Rough figures, taken from calculations and perturbed at random

formula  symmetry  case  method  migration barrier (within the (1 0 0) plane) [eV]
hafnium dioxide  P21/c  diffusion of interstitial sulfur, monoclinic, q = +2  approximate r2SCAN  2.68